Properties predicted by machine learning for known or invented materials (not calculations):

When the (100) surface of Hf8C5N3 in I4mm is calculated with ML-DFT-r2SCAN, the work function is 2.93 eV.
When a (001)-oriented surface of Tc₅Si in C2/m is calculated with ML-DFT-r2SCAN, the work function is 4.76 eV.
When a (110)-oriented surface of CaAu₄Cd₂ in I4/mmm is calculated with ML-DFT-PBEsol, the work function is 4.21 eV.
When the (110) surface of Fe2C in Pnnm is calculated with ML-DFT-PBEsol, the work function is 4.34 eV.
We ran ML-DFT-r2SCAN on a (101̄3)-oriented surface of MgAl₂ in P3̄m1 and found that its work function is 3.89 eV.
When a (001)-oriented surface of MoCaScN in Cmcm is calculated with ML-DFT-r2SCAN, the work function is 2.89 eV.
When a (101)-oriented surface of Ba₂PdSi in P2₁ is calculated with ML-DFT-r2SCAN, the work function is 2.15 eV.
We ran ML-DFT-r2SCAN on the (10-12) surface of Ta4SnB3 in P63/mmc and found that its work function is 3.91 eV.